Estimates, from a fitted model

# ML-estimated formation enthalpy [eV/atom]; ML-estimated average volume per atom [Å³]
USi = -0.44, 20
ThNI = -2.00, 26
ordered Cs1.5Na0.5UO4 = -2.87, 18.6
USO5 = -2.40, 14.9
Al3Th = -0.42, 21
Mg5Th = -0.04, 25
ZnPu (No. 221) = -0.31, 22
PmPo0.97Te0.03 = -1.50, 32
KV3UO11 = -2.65, 15.4
U3B8 = -0.57, 11.3
Np2S5 (No. 15) = -1.54, 21
ThLiO3 = -3.33, 12.8
ThLi2 = 0.01, 24
UAg4Te5 (No. 87) = -0.41, 27
ThNa = 0.12, 32
ThCu5 (P6/mmm) = -0.15, 15.4